MoBS3 in P-3m1 was studied in ML-HSE06, where its predicted band gap equals 1.62 eV.
Within ML-HSE06, MgKCl2F in Pnma is found to have a predicted band gap of 6.81 eV.
Ga6Cr18SrBaO38 in P63/mmc was studied in ML-HSE06, where its predicted band gap equals 3.89 eV.
CsCuScF6 (cesium copper scandium fluoride) in Imma was studied in ML-HSE06, where its predicted band gap equals 4.61 eV.
Within ML-HSE06, ZnMn4O5 (zinc manganese oxide) in P4122 is found to have a predicted band gap of 2.19 eV.
MoWTaTlSe6 in P-6 was studied in ML-HSE06, where its predicted band gap equals 1.34 eV.
Within ML-HSE06+D3, InGa2AlS6 (indium gallium aluminum sulfide) in C2/c is found to have a predicted band gap of 2.25 eV.
Cs3BiF6 (cesium bismuth fluoride) in I4/m was studied in ML-HSE06, where its predicted band gap equals 6.06 eV.
Within ML-HSE06, LaY2Ga3O9 (lanthanum yttrium gallium oxide) in P63cm is found to have a predicted band gap of 4.57 eV.
Within ML-HSE06, Cs14Mg7SbAs10Ru2Au7 in P21/c is found to have a predicted band gap of 1.21 eV.
Pa3K4SbO12 in C2/m was studied in ML-HSE06, where its predicted band gap equals 4.71 eV.
Cs4K2Zn9Te12 (cesium potassium zinc telluride) in Ibam was studied in ML-GW (G0W0@HSE06), where its predicted band gap equals 3.00 eV.
Within ML-HSE06, Zn2HgLiBS5 in P1 is found to have a predicted band gap of 3.09 eV.
Within ML-HSE06, TiMgSb2O8 in Cmmm is found to have a predicted band gap of 3.41 eV.
Within ML-HSE06, Rb3K3MgBr8 (rubidium potassium magnesium bromide) in R-3m is found to have a predicted band gap of 5.27 eV.
Within ML-G0W0 with spin-orbit coupling, TmOF in P21/c (remark: 4f levels left out) is found to have a predicted band gap of 7.62 eV.